Estimates, from a fitted model

Each compound, then its ML-estimated Debye temperature [K]
CaCu2P2 357
Ir2 Pd2 Tb1 254
Ce1 Ni2 Sn1 239
Au1 I3 104
Cr1.95Fe0.05GeC 479
In1 Lu1 Zn4 269
Ag1 Be2 Br5 144
Hg2 Re2 S7 182
Hf6RuSb2 259
LaPdAl4Si2 408
Ge2As 288
Cr1.21Te1.94Cd0.06 201
LiC5.95N0.05 655
Cr0.51In0.51S (P4/nmm) 256
Fe1 Na1 P1 377
Pd5 Ta1 313
Al8 Co1 Y2 516
Cd1 Ge1 Pr1 (P6/mmm, hexagonal) 269
TaNiSi 412
Pd2Sb0.92Ge0.08 219
V8Cr0.97Ti0.03 407
Hf1 Ta1 Ti1 174
MgAu4As2 152
Se6 Te1 V5 278